Estimated by a model fitted to DFT

| crystal | space group | system | theory | remark | result |
|---|---|---|---|---|---|
| zinc-blende GaSb | - | Sc_Ga-Co_i pair | surrogate HSE06 | - | neutral binding energy 0.15 eV |
| monoclinic ZrO2 | - | vacancy on the Zr sublattice adjacent to Sc substituting for Zr | ML-HSE06 | - | binding energy with the Fermi level at the host's own trapped hole's level -0.36 eV |
| beta-Ga2O3 | C2/m | Fe at a Ga site paired with Fe substituting for Ga | estimated HSE06 | - | binding energy (positive if they attract) (between neutral defects) 0.1 eV |
| wurtzite GaN | - | Hf on Ga's site next to Nb on Ga's site | ML-HSE06 | shallow levels aren't counted | energy of the +1/0 transition above the valence band top 3.19 eV |
| monoclinic HfO2 | P21/c | first-neighbour pair formed by one Be atom in an interstitial position and the Be interstitial | estimated HSE06 | - | binding energy evaluated at mid-gap -0.75 eV |
| wurtzite AlN | P63mc | interstitial beryllium paired with a chlorine interstitial | surrogate HSE06 | - | binding energy associated with Be_i(0) + Cl_i(-1) → Be_i–Cl_i(-1) 0.74 eV |
| diamond-cubic Ge | Fd-3m | complex of a copper interstitial and a sodium interstitial | ML-predicted HSE06 | - | Fermi-level-dependent binding energy at the valence band's top -0.13 eV |
| zinc-blende AlAs | F-43m | Ni in place of one Al atom paired with a Cr atom at an interstitial site | ML-HSE06 | - | charge-conserving binding energy for Ni_Al(-1) + Cr_i(0) → Ni_Al–Cr_i(-1) 0.41 eV |
| diamond | - | Si on C's site next to Sn on C's site | estimated HSE06 | shallow levels aren't counted | transition level above valence band (+1/0) 1.18 eV |
| bulk 2H-WS2 | - | one Zr atom in place of a host W atom adjacent to the In-on-W substitution | ML-estimated HSE06 | - | binding energy (positive if they attract) (Fermi level at mid-gap) -0.7 eV |
| diamond cubic Si | Fd-3m | Ag on the Si sublattice and the Pd_Si substitutional defect on neighbouring sites | surrogate HSE06 | - | neutral-state association energy 1.58 eV |
| anatase TiO2 | I41/amd | Cu_Ti substitutional defect adjacent to Mg substituting for Ti | ML-estimated HSE06 | shallow levels aren't counted | (-3/-4) level measured from the valence band maximum 2.05 eV |
| InGaZnO4 | P2/m | nearest-neighbor pair of W on the Zn site and Mg at an In site, an ordered alloy | ML-HSE06 | shallow levels aren't counted | thermodynamic +1/0 level above the valence band 2.98 eV |
| 4H-SiC | - | Ge_Si substitutional defect in the first coordination shell of Sc substituting for C | estimated HSE06 | - | energy lowering upon pairing, Ge_Si(0) + Sc_C(+2) → Ge_Si–Sc_C(+2) 0.26 eV |
| bixbyite Sc2O3 | - | complex of substitutional Y on the Sc site and the Sc vacancy at nearest-neighbour separation | estimated HSE06 | shallow levels aren't counted | transition level above valence band (0/-3) 1.81 eV |
| HfZrO4 | Pc | vacancy left by a missing Hf atom as a nearest neighbour of Zr on the O sublattice, an ordered alloy | estimated HSE06 | - | binding energy for all-neutral constituents 11.85 eV |
| HfSiO4 | I41/amd | Fe occupying one Si site next to the Si_Hf substitutional defect | ML-predicted HSE06 | shallow levels aren't counted | E_C − ε(+2/+1) 6.7 eV |
| bulk 2H-WSe2 | - | As at a site normally held by Se and Li at an interstitial site on neighbouring sites | ML-HSE06 | - | charge-conserving binding energy for As_Se(-1) + Li_i(+1) → As_Se–Li_i(0) 0.51 eV |
| GeO2 | P42/mnm | Fe_int with charge +3, rutile | ML-r2SCAN | - | migration barrier 0.83 eV |
| cubic Y2O3 | Ia-3 | Sr at a site normally held by Y as a nearest neighbour of a single N atom replacing O | ML-HSE06 | - | energy gain upon N_O(+4) + Sr_Y(-1) → N_O–Sr_Y(+3) 1.59 eV |
| theta-Al2O3 | - | P occupying one Al site directly beside substitutional Ga on the Al site | ML-HSE06 | - | fixed-charge binding energy (q = -2) 0.15 eV |
| zinc-blende GaAs | - | 1NN complex of the N-on-As substitution with a single F atom replacing As | surrogate HSE06 | shallow levels aren't counted | 0/-2 charge-state transition energy above the VBM 1.31 eV |
| fluorite CeO2 | - | Cr_i-N_i pair | surrogate HSE06 | - | binding energy with pair and constituents neutral 1.86 eV |
| zincblende cadmium telluride | F-43m, cubic | chlorine in an interstitial position adjacent to vanadium in an interstitial position | ML-estimated HSE06 | - | binding energy (positive if they attract) (between neutral defects) 1.61 eV |